Surrogate-model predictions

C49 ZrSi2 (010)/tetragonal NbP (001) interface
functional: estimated r2SCAN+rVV10
work of separation: 4.53 J/m²

delafossite PtCoO2 (0001)/cubic ScPt3 (111) interface
functional: estimated r2SCAN+rVV10
work of separation: 5.42 J/m²

orthorhombic CaSnO3 (001)/cubic SrTiO3 (100) interface
functional: estimated r2SCAN+rVV10
work of separation: 1.47 J/m²

D019 Ti3Al (10-10)/rhombohedral Sb (0001) interface
functional: estimated r2SCAN+rVV10
work of separation: 2.43 J/m²

hexagonal Hf2S (0001)/hexagonal V2AlC (0001) interface
functional: estimated r2SCAN+rVV10
work of separation: 4.4 J/m²

hexagonal Hf5Al3N (0001)/hexagonal Hf2S (10-10) interface
functional: estimated r2SCAN+rVV10
work of separation: 2.89 J/m²

face-centered cubic Al (110)/rhombohedral Bi2Te2Se (0001) interface
functional: estimated r2SCAN+rVV10
remark: this method failed a lab check: work of separation
work of separation: 0.47 J/m²

orthorhombic PtGe (001)/full-Heusler Co2FeGa (100) interface
functional: estimated r2SCAN+rVV10
work of separation: 3.01 J/m²

body-centered cubic Na (110)/tetragonal AlInAs2 (100) [zincblende (110)] interface
functional: estimated r2SCAN+rVV10
remark: this method failed a lab check: work of separation
work of separation: 1.04 J/m²

cubic RuSi (100)/hexagonal CdS (10-10) interface
functional: estimated r2SCAN+rVV10
work of separation: 1.17 J/m²

zircon-type HfSiO4 (100)/tetragonal RbN3 (001) interface
functional: estimated r2SCAN+rVV10
work of separation: 1.1 J/m²

hexagonal WSe2 (0001)/cubic KBr (100) interface
functional: estimated r2SCAN+rVV10
work of separation: 0.24 J/m²

L12-ordered CuAu3 (111)/cubic ZrRu (100) interface
functional: estimated r2SCAN+rVV10
work of separation: 3.64 J/m²

Au(001) on SiC(110) (zinc blende structure)
functional: estimated r2SCAN+rVV10
remark: this method failed its lab check
work of separation: 2.39 J/m²

Pnma SrNbO3(101) on Pm-3m SrTiO3(100)
functional: estimated r2SCAN+rVV10
remark: this method failed a lab check: work of separation
work of separation: 3.28 J/m²

orthorhombic Ag2BaSnSe4 (001)/rhombohedral KPrO2 (10-14) interface
functional: estimated r2SCAN+rVV10
work of separation: 0.67 J/m²

β-Co (111)/monoclinic HfZrO4 (102) [ferroelectric hafnia (210)] interface
functional: estimated r2SCAN+rVV10
remark: this method failed a lab check: work of separation
work of separation: 1.35 J/m²

tetragonal Y2BiO2 (101)/orthorhombic As2SO6 (001) interface
functional: estimated r2SCAN+rVV10
remark: this method failed a lab check: work of separation
work of separation: 0.83 J/m²

cubic NiMnSb (110)/hexagonal NbSe2 (0001) interface
functional: estimated r2SCAN+rVV10
work of separation: 1.11 J/m²

hexagonal NbAu2 (10-10)/orthorhombic AlTaO4 (010) interface
functional: estimated r2SCAN+rVV10
remark: this method failed a lab check: work of separation
work of separation: 2.53 J/m²

orthorhombic BaAu2P4 (001)/cubic Li2AgSb (110) interface
functional: estimated r2SCAN+rVV10
work of separation: 1.11 J/m²

tetragonal NbPd3 (101)/tetragonal Pd4S (110) interface
functional: estimated r2SCAN+rVV10
work of separation: 4.92 J/m²

tetragonal Pt3Ge (112)/orthorhombic BaB2Se6 (001) interface
functional: estimated r2SCAN+rVV10
remark: this method failed a lab check: work of separation
work of separation: 1.05 J/m²

Pb(111) on PdSi(111) (MnP structure)
functional: estimated r2SCAN+rVV10
remark: this method has passed no lab check, and failed one on pairs that react
work of separation: 1.38 J/m²

tetragonal Ti2N (210)/cubic CsAu (110) interface
functional: estimated r2SCAN+rVV10
remark: this method failed a lab check: work of separation
work of separation: 1.43 J/m²

B2 HoHg (110)/cubic TiC (100) interface
functional: estimated r2SCAN+rVV10
work of separation: 2.3 J/m²

tetragonal Hf2Si (001)/cubic ScPd3 (100) interface
functional: estimated r2SCAN+rVV10
work of separation: 4.85 J/m²

anti-ThCr2Si2-type Gd2BiO2 (001)/orthorhombic CuSe2 (101) interface
functional: estimated r2SCAN+rVV10
work of separation: 2.85 J/m²

WC-type ZrTe (10-10)/antifluorite Ir2P (110) interface
functional: estimated r2SCAN+rVV10
work of separation: 1.39 J/m²

orthorhombic ZrSi (001)/hexagonal MgB2 (10-10) interface
functional: estimated r2SCAN+rVV10
work of separation: 3.75 J/m²

cubic YPt3 (110)/hexagonal Nb3S4 (10-10) interface
functional: estimated r2SCAN+rVV10
work of separation: 2.47 J/m²

tetragonal Ti5Te4 (110)/α-Co2Si (100) interface
functional: estimated r2SCAN+rVV10
work of separation: 2.79 J/m²